Estimated by a model fitted to DFT

| crystal | space group | case | theory | remark | result |
|---|---|---|---|---|---|
| polar orthorhombic HfO2 | - | complex of Lu in place of one Hf atom and substitutional Zr on the Hf sublattice | estimated HSE06 | shallow levels aren't counted | 0/-1 level relative to the VBM 0.56 eV |
| wurtzite AlN | P63mc | As at a N site next to a Zn_Al substitution | ML-predicted HSE06 | - | binding energy at E_F = mid-gap 0.24 eV |
| SiC | - | Mo_Si with a neighbouring V_Si, q = 0, 3C | estimated r2SCAN | - | long-range migration barrier 5.03 eV |
| α-Al2O3 | - | Sr on Al's site next to interstitial Cr | ML-HSE06 | - | binding energy (positive if they attract) (between neutral defects) 4.96 eV |